{"formula": "amorphous Zr44Ga56", "xc": "an ML model of a learned potential", "density [g/cm³]": 4.7}
{"formula": "Ni₄O₂Si(0001) surface", "sg": "No. 166", "xc": "ML-r2SCAN", "work function [eV]": 6.2}
{"formula": "F₄Hf(101) surface", "sg": "No. 84", "xc": "ML-r²SCAN+rVV10", "ionization potential [eV]": 10.2}
{"formula": "BaPt₃Se₄", "sg": "No. 223", "xc": "ML-r2SCAN", "bulk modulus [GPa]": 98}
{"formula": "La(111) (Fm3̄m)/Nd₂O₂Se(0001) (P3̄m1) interface", "xc": "ML-r²SCAN+rVV10 with HSE06 band edges", "remark": "this method failed a lab check; 4f levels left out", "electron barrier [eV]": 0.4}
{"formula": "Al₀.₅Sc₀.₅O₀.₃₃N₀.₇₈–Si interface", "xc": "ML-r²SCAN with hybrid band edges", "remark": "a learned potential made the glass; this method failed a lab check", "electron barrier [eV]": 1.0}
{"formula": "Cr₂F₆K", "sg": "No. 2", "case": "at 300 K", "xc": "ML-r²SCAN+U", "isotopically pure lattice thermal conductivity [W/(m K)]": 1.7}
{"formula": "Ag₂Ca₈Mg(107) surface", "sg": "No. 71", "xc": "ML-r2SCAN", "work function [eV]": 2.9}
{"formula": "Lu6Os6Ga16Si", "sg": "P-4", "case": "(001) surface", "xc": "ML-r2SCAN", "surface energy [J/m²]": 1.6}
{"formula": "CaGa₂Rh(130) surface", "sg": "No. 63", "xc": "ML-r2SCAN", "work function [eV]": 3.7}
{"formula": "Co₂Cu₄Ge₃Sn₃(0001) surface", "sg": "No. 166", "xc": "ML-r2SCAN", "work function [eV]": 4.6}
{"formula": "Be₂LaS₅Sm(201̄) surface", "sg": "No. 5", "xc": "ML-r2SCAN", "surface energy [J/m²]": 0.6}